Surrogate-model predictions.

## Na2PdI4 [P4/ncc], at 300 K
ML-r2SCAN meta-GGA results
four-phonon scattering as a percentage of all scattering of heat-carrying phonons: 13.7

## WSi3Te4S4 [P-6m2], calculated at 300 K
ML-r²SCAN+rVV10 results
four-phonon scattering as a percentage of all scattering of heat-carrying phonons: 6.7